Calculated results with some random noise added

* SiC in F-43m, migration of interstitial hydrogen, 3C, charge +1: approximate r2SCAN activation energy for migration (in all three dimensions) 0.68 eV
* HfZrO4 in Pc, interstitial Pd diffusion, ordered ferroelectric, charge 0: approximate HSE06 long-range migration barrier (along [1 0 0]) 0.72 eV
* C in Fd-3m, Si on the C site paired with a C vacancy carrying total charge -2, diamond-cubic: approximate HSE06 migration energy (in all three dimensions) 8.18 eV
* MgO, B_i(+3), rock-salt: approximate r2SCAN migration barrier (in all three dimensions) 2.67 eV
* Si2N2O, Co on interstitial sites in the +1 charge state, orthorhombic, unpaired electrons: 2: approximate r2SCAN migration barrier (along [0 0 1]) 0.14 eV
* fluorite CaF2, Zr_int^+2, unpaired electrons: 2: approximate r2SCAN (remark: r2SCAN's barrier changed by -0.58 eV from the smaller supercell to the larger, so it may not be converged in the cell's size; The lowest form's or the saddle's largest moves, in the smaller cell and then in HSE06, add up to over 0.8 Å, so HSE06's value is less sure) migration enthalpy (in all three dimensions) 3.45 eV